half-Heusler ZrNiPb
functional: ML-r2SCAN+rVV10
remark: without LO-TO splitting
highest-frequency Γ mode without LO–TO splitting: 202 cm^-1

K3Fe2S4 (space group No. 5)
functional: ML-r2SCAN+rVV10
remark: without LO-TO splitting
highest-frequency Γ mode without LO–TO splitting: 364 cm^-1

BaSc2GeO8 (space group P1)
functional: ML-PBE0
remark: without LO-TO splitting
highest-frequency Γ mode without LO–TO splitting: 1031 cm^-1

CaSbVO(PO4)2 (space group No. 62)
functional: ML-r2SCAN+U
remark: without LO-TO splitting
highest-frequency Γ mode without LO–TO splitting: 1192 cm^-1

Y3RuPt2 (space group No. 123)
functional: ML-r2SCAN meta-GGA
remark: without LO-TO splitting
highest-frequency Γ mode without LO–TO splitting: 197 cm^-1

Er3Cu3Sb4 (space group No. 220)
functional: ML-r2SCAN meta-GGA
remark: without LO-TO splitting
highest-frequency Γ mode without LO–TO splitting: 209 cm^-1

Li7Ag3Ge14P32 (space group P4/mbm)
functional: ML-r2SCAN+rVV10
remark: without LO-TO splitting
highest-frequency Γ mode without LO–TO splitting: 476 cm^-1

Ag2CaSiSe3S (space group No. 8)
functional: ML-r2SCAN meta-GGA
remark: without LO-TO splitting
highest-frequency Γ mode without LO–TO splitting: 483 cm^-1

Sc3MgRu2 (space group No. 123)
functional: ML-r2SCAN meta-GGA
remark: without LO-TO splitting
highest-frequency Γ mode without LO–TO splitting: 294 cm^-1

SrPd2F8 (space group No. 12)
functional: ML-r2SCAN meta-GGA
remark: without LO-TO splitting
highest-frequency Γ mode without LO–TO splitting: 590 cm^-1

TaRh2 (space group No. 62)
functional: ML-r2SCAN meta-GGA
remark: without LO-TO splitting
highest-frequency Γ mode without LO–TO splitting: 226 cm^-1

Ba2InGaSe5 (space group Cmc21)
functional: ML-r2SCAN+rVV10
remark: without LO-TO splitting
highest-frequency Γ mode without LO–TO splitting: 285 cm^-1

BaCa2Zn2N6 (space group P212121)
functional: ML-r2SCAN meta-GGA
remark: without LO-TO splitting
highest-frequency Γ mode without LO–TO splitting: 1472 cm^-1

K3NaTc2O8 (space group No. 12)
functional: ML-r2SCANh
remark: without LO-TO splitting
highest-frequency Γ mode without LO–TO splitting: 925 cm^-1

Mg2Pb3O8 (space group No. 31)
functional: ML-r2SCANh
remark: without LO-TO splitting
highest-frequency Γ mode without LO–TO splitting: 632 cm^-1

La2B4O9 (space group No. 2)
functional: ML-r2SCAN+U
remark: without LO-TO splitting
highest-frequency Γ mode without LO–TO splitting: 1335 cm^-1

BaCaCu2S2F2 (space group P4mm)
functional: ML-r2SCAN meta-GGA
remark: without LO-TO splitting
highest-frequency Γ mode without LO–TO splitting: 337 cm^-1

C7H6N6O2 (space group No. 2)
functional: ML-r2SCAN meta-GGA
remark: without LO-TO splitting
highest-frequency Γ mode without LO–TO splitting: 3248 cm^-1

C4H8N10O6 (space group No. 2)
functional: ML-r2SCAN meta-GGA
remark: without LO-TO splitting
highest-frequency Γ mode without LO–TO splitting: 3280 cm^-1

MgNbSi2O6 (space group No. 15)
functional: ML-r2SCAN+U
remark: without LO-TO splitting
highest-frequency Γ mode without LO–TO splitting: 1052 cm^-1

CsSmTe2 (space group No. 194)
functional: ML-r2SCAN+rVV10
remark: without LO-TO splitting
highest-frequency Γ mode without LO–TO splitting: 152 cm^-1

HfSn7O16 (space group No. 71)
functional: ML-r2SCANh
remark: without LO-TO splitting
highest-frequency Γ mode without LO–TO splitting: 793 cm^-1

La2AlSe5 (space group No. 14)
functional: ML-r2SCAN+rVV10
remark: without LO-TO splitting
highest-frequency Γ mode without LO–TO splitting: 399 cm^-1

K7SrAl8O15N (space group No. 2)
functional: ML-r2SCAN meta-GGA
remark: without LO-TO splitting
highest-frequency Γ mode without LO–TO splitting: 935 cm^-1

Tm2SnS4 (space group No. 155)
functional: ML-r2SCAN+rVV10
remark: without LO-TO splitting
highest-frequency Γ mode without LO–TO splitting: 299 cm^-1

Cu2GeO3 (space group No. 9)
functional: ML-r2SCAN meta-GGA
remark: without LO-TO splitting
highest-frequency Γ mode without LO–TO splitting: 785 cm^-1

Cs4Hg3F10 (space group No. 139)
functional: ML-r2SCAN meta-GGA
remark: without LO-TO splitting
highest-frequency Γ mode without LO–TO splitting: 414 cm^-1

Ca4SnP4 (space group No. 137)
functional: ML-r2SCAN meta-GGA
remark: without LO-TO splitting
highest-frequency Γ mode without LO–TO splitting: 340 cm^-1

Pd6AuSb (space group No. 123)
functional: ML-r2SCAN meta-GGA
remark: without LO-TO splitting
highest-frequency Γ mode without LO–TO splitting: 209 cm^-1

Tm4Sc9Al3S24 (space group No. 36)
functional: ML-r2SCAN meta-GGA
remark: without LO-TO splitting
highest-frequency Γ mode without LO–TO splitting: 490 cm^-1

Ce2NiSe4 (space group P21/m)
functional: ML-r2SCAN meta-GGA
remark: without LO-TO splitting
highest-frequency Γ mode without LO–TO splitting: 247 cm^-1

Mn2NiI6 (space group No. 162)
functional: ML-r2SCAN+U+rVV10
remark: without LO-TO splitting
highest-frequency Γ mode without LO–TO splitting: 196 cm^-1